{"compound": "CrCo2Ni2AgF13", "space_group": "P-1", "method": "ML-r2SCAN+U", "ΔH_f [eV atom⁻¹]": -2.29}